Estimates only: a machine-learned model predicted what each named method would give, and no value below is a calculation or measurement. Some random noise has been added.

Note on interstitial Mo at the junction of Ti<sub>2</sub>Pd (relaxed from COD 1522585) and Si(110) (remark: an idealized interface): interfacial segregation energy (energy at the preferred interface site, taking the semiconductor interior as zero) with estimated DFT (r2SCAN) is -2.3 eV.
Estimated DFT (r2SCAN) puts the interfacial dopant segregation energy for the RhSi/Si(110) heterointerface hosting In on the Si sublattice (remark: an idealized interface) at -1.3 eV.
For one Al atom in an interstitial position at an interface site in the Li/Si(001) stack (remark: an idealized interface), the estimated DFT (r2SCAN) segregation energy per dopant atom is about -2.23 eV.
Within estimated DFT (r2SCAN), the dopant segregation energy (positive if the dopant prefers the semiconductor interior to every interface site) for an interstitial W atom where W meets Si(001) (remark: an idealized interface) comes to -2.6 eV.
For the best-site segregation energy (interface minus semiconductor interior) of Ge on the Si sublattice at the boundary between Si(111) and a film of TiNi<sub>2</sub>Ga (remark: an idealized interface), estimated DFT (r2SCAN) yields 0.2 eV.
For reference, the estimated DFT (r2SCAN) dopant segregation energy for an extra F atom between lattice sites in the interfacial region of GdSi<sub>2</sub> (ThSi2 type)/Si(001) (remark: an idealized interface) is -3.2 eV.
Turning to the RhSi (FeSi type)/SiGe(110) interface with an interstitial Cr atom (remark: an idealized interface), the estimated DFT (r2SCAN) best-site segregation energy amounts to about -1.85 eV.
The estimated DFT (r2SCAN) interfacial dopant segregation energy for the Al interstitial placed at the WB-on-Si(001) interface (remark: an idealized interface) is -2.6 eV.
The entry for the TaSi<sub>2</sub>/Ge(110) interface with an interstitial Ta atom (remark: an idealized interface) records the estimated DFT (r2SCAN) segregation energy per dopant atom as -3.5 eV.
With estimated DFT (r2SCAN), the interfacial dopant segregation energy for interstitial Au at an interface site in the TiNi<sub>2</sub>Ga/Si(001) stack (remark: an idealized interface) is -1.59 eV.
The short answer is that the estimated DFT (r2SCAN) best-site segregation energy for substitutional P at the buried interface of W-covered Ge(001) (remark: an idealized interface) is -1.81 eV.
The entry for an interface between TaSi<sub>2</sub> and Ge(111) containing the Li_i defect (remark: an idealized interface) records the estimated DFT (r2SCAN) bulk-to-interface transfer energy (dopant energy at the best interface site minus that in the semiconductor) as -0.3 eV.
Density functional theory with estimated DFT (r2SCAN) puts the interface segregation energy (referenced to the dopant inside the semiconductor, negative if the best interface site attracts it) for the ZrSi (FeB type)/Ge(111) interface with an extra H atom between lattice sites (remark: an idealized interface) at -1.1 eV.
If estimated DFT (r2SCAN) is used for the Ag (fcc)/Ge(111) heterointerface hosting the Sb_Ge substitutional defect (remark: an idealized interface), the resulting dopant segregation energy is -1.4 eV.
For the segregation energy (dopant energy at the best interface site minus that inside the semiconductor) for an extra Ru atom between lattice sites placed at the WGe<sub>2</sub>-on-Si(110) interface (remark: an idealized interface), the estimated DFT (r2SCAN) value is -1.9 eV.
The estimated DFT (r2SCAN) functional places the segregation energy (dopant energy at the best interface site minus that inside the semiconductor) for a single Mo interstitial at the interface of Ca<sub>5</sub>Si<sub>3</sub> (relaxed from COD 1525743) on Ge(111) (remark: an idealized interface) at about -1.0 eV.
In the case of a single Bi atom replacing Si at an interface site in the NbPt<sub>2</sub>/Si(111) stack (remark: an idealized interface), the segregation energy from estimated DFT (r2SCAN) is about -1.0 eV.
According to estimated DFT (r2SCAN), the dopant segregation energy (positive if the dopant prefers the semiconductor interior to every interface site) for the TaMoN/Ge(001) heterointerface hosting Sb substituting for Ge (remark: an idealized interface) equals about -1.23 eV.
